C$_{8}$H$_{12}$S$_{2}$ (Cmce, No. 64) | ML-HSE06 | ΔH$_{f}$ -0.07 eV per atom
Ho (P63/mmc), dilute Si solute | ML-r²SCAN | impurity solution energy relative to its pure element -1.03 eV
Ca(IO$_{3}$)$_{2}$ (P$\bar{1}$, No. 2) | ML-r²SCAN | hole eff. mass 4.4 m0
amorphous S50Hf36Zn14 oxide | ML-r2SCAN+rVV10 (remark: a learned potential made the glass) | E 65 GPa
CeRuC$_{2}$ (Amm2, No. 38) | ML-r²SCAN | estimated bandgap energy 0.00 eV
Fe$_{3}$O$_{4}$ (Pmma, No. 51) | ML-r2SCAN+U and HSE06 | static dielectric constant 22.4
RbAuBr$_{4}$ (C2/c, No. 15) | ML-r2SCAN and r2SCAN+rVV10 | static dielectric constant 5.89
Bi$_{2}$O$_{3}$ (P2$_{1}$/c, No. 14), $\mathrm{Sn_{Bi}}$, growth conditions giving the lowest defect formation energy | ML-r2SCAN with HSE06 band edges (remark: further charges may be stable) | formation energy ΔE$_{f}$ with the Fermi level at the center of the bandgap 1.34 eV
KZn₂H₃₁C₂₂N₂O₂₁ (010) surface (#13), from the bulk band edges | ML-HSE06 | ionization energy 6.80 eV
Ti$_{6}$H$_{17}$C$_{3}$N$_{2}$O$_{3}$ (P$\bar{1}$, No. 2) | ML-r2SCAN+rVV10, averaged at 300 K | average hole effective mass 10.1 m0
Ga$_{0.8125}$Al$_{0.1875}$N/In$_{0.0625}$Al$_{0.1875}$Ga$_{0.75}$N heterojunction grown on GaN(10$\bar{1}$0) | ML-HSE06+SOC (remark: this method failed a lab check) | E$_{v}$(Al$_{0.1875}$Ga$_{0.8125}$N) - E$_{v}$(In$_{0.0625}$Al$_{0.1875}$Ga$_{0.75}$N) -0.06 eV
Rb2BaU2S7 (I4/mmm), (114) surface, from the bulk band edges | ML-HSE06 | ionization energy 5.37 eV